ML estimates:

Calculations on the Nb(110)/B-terminated aluminium diboride-type NbB$_2$(0001) interface with ML-r²SCAN+rVV10 (remark: this method failed a lab check) yield a separation work of 5.88 J m⁻².

Calculations on the (100) face of C$_6$H$_8$N$_2$O$_6$ (C2/c, No. 15) with ML-r2SCAN meta-GGA yield an ionization potential (IP) of 6.07 eV.

With ML-r²SCAN+rVV10, we obtain for amorphous 67B$_2$O$_3$·33Al$_2$O$_3$ (remark: a learned potential made the glass) a ρ of 2.21 g/cm³.

Calculations on the Os(0001)/orthorhombic perovskite-type YAlO$_3$(001) interface with ML-r²SCAN+rVV10 with HSE06 band edges yield an n-type Schottky barrier height of 3.67 eV.